# Estimates from a network trained on simulations for real and hypothetical materials (not simulated directly)

| Compound | Symmetry | Method | εs |
|---|---|---|---|
| monoclinic calcium yttrium silver sulfide (Ca₂YAg₅S₆) | C2/m | ML-r²SCAN | 15.7 |
| tetragonal BaIn₄As₂O₁₂ | I4/m | ML-r²SCAN | 13.7 |
| tetragonal yttrium nickel selenide (Y₂Ni₂Se₅) | P4₂/m | ML-r²SCAN+U | 18.6 |
| rhombohedral MgNiGe₂O₆ | R3̄ | ML-HSE | 9.5 |
| C5H9N2O8Pr | C2221 | ML-r²SCAN and r²SCAN+rVV10 | 5.48 |
| tetragonal bismuth vanadium oxide (BiVO₄) | P4/nbm | ML-r²SCANh | 64.8 |
| orthorhombic lithium gallium telluride (LiGaTe₂) | Pna2₁ | ML-r²SCAN | 8.9 |
| tetragonal KBaYWO₆ | P4₂/mmc | ML-r²SCAN+U and HSE06 | 33.4 |
| monoclinic Na₂ZrSc₄CdN₄O₄ | C2/m | ML-r²SCAN and r²SCAN+rVV10 | 30.6 |
| tetragonal LiBSe₂ | I4̄2d | ML-r²SCANh | 7.9 |
| LiFe8O12 | P1 | ML-r²SCAN | 20.7 |
| hexagonal W₈O₂₃(O₂) | P6₃mc | ML-HSE | 31.8 |
| monoclinic PrSbO₃ | P2₁/c | ML-r²SCAN and r²SCAN+rVV10 | 13.2 |
| trigonal AuGeNbO₅ | P3 | ML-PBEsol+U | 16.0 |
| orthorhombic yttrium bismuth selenide (Y₃BiSe₆) | Cmc2₁ | ML-r²SCAN | 22.4 |
| triclinic Cs₂In₂TeS₃ | P1̄ | ML-r²SCAN and r²SCAN+rVV10 | 8.4 |
| SbTeBr | Pnma | ML-r²SCAN | 50.0 |
| orthorhombic magnesium beryllium selenide (MgBeSe₂) | Pmn2₁ | ML-r²SCAN | 7.6 |
| monoclinic Ba₃Sr₇Ga₁₀Se₁₅S₁₀ | P2₁/c | ML-r²SCAN and HSE06 | 12.7 |
| Ca2YAlS5 | Cmc21 | ML-r²SCAN | 14.4 |
| Ba3ZnTiWO9 | P3m1 | ML-r²SCANh | 34.6 |
| orthorhombic NaGaOS | Pmc2₁ | ML-r²SCAN | 6.9 |
| cubic Sr₃ZrSi₂Sn₂ | Pa3̄ | ML-r²SCAN | 21.0 |
| triclinic La₄Pr₂Mo₂PdO₁₅ | P1 | ML-r²SCAN+U and HSE06 | 22.2 |